compound, symmetry, system, functional, remark, result
Fe2Ra3Ge4O14, C2, -, ML-r2SCAN+U, -, effective mass (holes) 8.6 m₀
ordered In0.125Al0.875N, R3, "nitrogen vacancy migration, ion charge: -3, path: the easiest", ML-HSE06 on a learned potential's paths, -, E_mig 2.66 eV
manganese in tungsten at 600 K, -, -, ML-r²SCAN, -, ΔG_seg at grain boundaries -0.65 eV
SbCuSe2, Pnma, -, ML-r2SCAN and r2SCAN+rVV10, -, optical dielectric constant 16.0
"crystalline Mo3AlC4 gate on a-Al2O3, with 7 interfacial O atoms per nm²", -, -, ML-r²SCAN, a learned potential made the glass; this method failed a lab check, "effective gate work function φm,eff 4.61 eV"
Nb3SrO8, P21/c, -, ML-r²SCAN, -, static relative permittivity 37.6
Sc2TlO2, I4/mmm, -, ML-HSE, -, estimated energy band gap 0.00 eV
IrRh2Te3 (0001) surface, P63/mmc, -, ML-r2SCAN+rVV10, -, WF 4.64 eV
Sb (01-12) contact to single-layer HfS2, -, -, ML-r2SCAN+rVV10 with HSE06 band edges, this method failed a lab check, electron injection barrier 0.25 eV
AlGaN2 (0001) contacted by TaMoN, -, -, ML-r2SCAN with HSE06 band edges, this method failed a lab check, electron injection barrier 1.39 eV
Ti12Ta3Sc4N18, C2/m, -, ML-r²SCAN, -, estimated energy band gap 0.00 eV
Sc3InS6, C2/c, -, ML-r2SCAN+rVV10, -, G 36.6 GPa
Sr2GaTaO6, P21, Si on Ga's site, ML-HSE, further charges may be stable, donor level (+/0) above Ev 4.93 eV
CuAg15, P-6m2, -, ML-r²SCAN, -, Drude plasma energy ħΩ_p 7.98 eV
P63/mmc Cd(0001) on P63/mmc BaAgP(11-20), -, -, ML-r2SCAN+rVV10, this method failed a lab check, work of interfacial separation 0.96 J/m^2
"interface of Ga0.375In0.625As with Al0.125Ga0.875As0.4375Sb0.5625, coherently strained to (001)-oriented In0.1875Ga0.8125As", -, -, ML-HSE06+SOC, this method failed a lab check, valence-band edge of In0.625Ga0.375As above that of Al0.125Ga0.875As0.4375Sb0.5625 -0.41 eV
TaSnLiO5, C2/c, -, ML-r²SCAN, -, CBM effective mass 0.64 m₀
"interface of InSb with Al0.8125In0.1875Sb, coherently strained to (001)-oriented InSb", -, -, ML-HSE06+SOC, this method failed a lab check, valence-band edge of InSb above that of In0.1875Al0.8125Sb 0.16 eV
SrSi5 (10-11) surface, P6/mmm, -, ML-r2SCAN+rVV10, -, WF 4.06 eV
MgHg3Te4, P-43m, -, ML-HSE, -, estimated energy band gap 0.73 eV
Zn(0001) on MgF2(110) (rutile structure), -, -, ML-r2SCAN+rVV10, this method failed a lab check, work of separation (WoS) 0.38 J/m^2
TaScO4, P2/c, -, ML-r2SCANh, -, static relative permittivity 20.2
ordered Sc0.2Al0.8N, P63mc, -, ML-r²SCAN, -, compression modulus 199 GPa
TiIn2MgO6, R3, -, ML-r²SCAN, -, estimated energy band gap 3.38 eV